Estimated by a model fitted to DFT

ML-predicted HSE06 predicts that In on Zn's site next to Se on O's site in wurtzite ZnO has a neutral binding energy of -0.08 eV.

surrogate HSE06 predicts that the N_i defect paired with interstitial Co at nearest-neighbour distance in β-Ga2O3 has a binding energy (positive if they attract) (Co_i(+1) + N_i(0) → Co_i–N_i(+1)) of 1.07 eV.